1. CrFe2Ni2 (P-1), (010) surface: ML-DFT-r2SCAN adsorption energy of H by r2SCAN -0.74 eV
2. Y18Fe3Hg2Mo7O44 (I-4m2), neutral Fe vacancy, Fe-rich: ML-r2SCAN+U formation energy 1.16 eV
3. Sc3Al8Cu (R3m, rhombohedral): ML-DFT-r2SCAN formation energy -0.37 eV/atom
4. Ga2O3-La2O3 glass (molar ratio 86:14): an ML model of a learned potential density 4.61 g/cm³
5. Hf6ON (P-31c, trigonal): ML-DFT-r2SCAN plasma energy in r2SCAN 2.14 eV
6. Ca2AsN3 (Cmc21): ML-DFT-HSE06 electronic permittivity 4.53
7. Mg2InGa3O8 (R-3m, rhombohedral), C_{i} center: an ML model of the study of a defect (r2SCAN, against HSE06's band edges) (remark: further charges may be stable) defect's formation energy in mid-gap, under the growth that favours it 3.76 eV
8. gallium antimonide/InP0.25As0.75 heterostructure, coherently strained to (110)-oriented In0.5625Al0.4375As: ML-HSE06 + spin-orbit coupling (remark: this method failed a lab check) hole barrier from the first layer into the second 0.81 eV